Estimates from a network trained on simulations for possibly hypothetical materials (not first-principles results)

Compound, Space group, Method, Remark, Result
BaZn2Sn, P-6, ML-r2SCAN meta-GGA, -, estimated band gap 0.00 eV
"R-3m CdCN2(01-12) on P-43n Ag3PO4(100), fit 4", -, ML-r2SCAN+rVV10, this method failed a lab check, W_sep 0.91 J m⁻²